Surrogate-model predictions

| formula | space group | system | theory | remark | result |
|---|---|---|---|---|---|
| 4H-SiC | P63mc | B on C's site next to interstitial Li | estimated HSE06 hybrid DFT | shallow levels aren't counted | charge-state transition level (+1/0) referenced to the VBM 0.2 eV |
| α-quartz GeO2 | P3121 | B on Ge's site next to Si on O's site | ML-predicted HSE06 hybrid DFT | shallow levels aren't counted | charge-state transition level (-1/-2) referenced to the VBM 5.22 eV |
| α-quartz silica | P3221, #154 | pair made of Be at the Si position and B at the Si position | ML-estimated HSE06 hybrid DFT | shallow levels aren't counted | charge-state transition level (+1/0) referenced to the VBM 0.19 eV |
| cubic yttrium oxide | - | pair made of Zr at the Y position and Lu at the Y position | estimated HSE06 hybrid DFT | shallow levels aren't counted | charge-state transition level (+2/+1) referenced to the VBM 0.14 eV |
| β-Ga2O3 | C2/m | Mo on Ga's site next to S on O's site | ML-predicted HSE06 hybrid DFT | shallow levels aren't counted | charge-state transition level (+1/0) referenced to the VBM 3.06 eV |
| wurtzite AlN | P63mc | Mo on Al's site next to interstitial N | ML-predicted HSE06 hybrid DFT | shallow levels aren't counted | charge-state transition level (+2/+1) referenced to the VBM 1.41 eV |
| monoclinic ordered Hf0.5Zr0.5O2 | Pc, #7 | pair made of F at an interstitial site and As at the Zr position, long-range-ordered alloy | ML-predicted HSE06 hybrid DFT | shallow levels aren't counted | charge-state transition level (+2/+1) referenced to the VBM 0.59 eV |
| HfO2 | Pca21 | La on Hf's site next to Na on Hf's site | estimated HSE06 hybrid DFT | shallow levels aren't counted | charge-state transition level (-2/-4) referenced to the VBM 1.91 eV |
| antiferrodistortive strontium titanate | - | pair made of Zn at the Sr position and Sn at the Sr position | ML-HSE06 hybrid DFT | shallow levels aren't counted | charge-state transition level (0/-2) referenced to the VBM 3.31 eV |
| cubic boron nitride | F-43m, #216 | pair made of Cu at an interstitial site and W at the B position | surrogate HSE06 hybrid DFT | shallow levels aren't counted | charge-state transition level (0/-1) referenced to the VBM 5.08 eV |
| zinc-blende GaP | F-43m | Cu on Ga's site next to Te on P's site | ML-HSE06 hybrid DFT | shallow levels aren't counted | charge-state transition level (0/-1) referenced to the VBM 0.41 eV |
| m-zirconia | - | pair made of Ca at the Zr position and Ba at the Zr position | ML-estimated HSE06 hybrid DFT | shallow levels aren't counted | charge-state transition level (+1/0) referenced to the VBM 0.68 eV |
| 2H-tungsten diselenide | P63/mmc, #194 | pair made of O at the Se position and Hf at the W position | ML-HSE06 hybrid DFT | shallow levels aren't counted | charge-state transition level (-1/-2) referenced to the VBM 0.64 eV |
| wurtzite gallium nitride | P63mc, #186 | pair made of Hf at the Ga position and Ge at the Ga position | surrogate HSE06 hybrid DFT | shallow levels aren't counted | charge-state transition level (+2/0) referenced to the VBM 3.19 eV |
| θ-alumina | - | pair made of Fe at an interstitial site and F at the O position | ML-estimated HSE06 hybrid DFT | shallow levels aren't counted | charge-state transition level (+4/+3) referenced to the VBM 0.33 eV |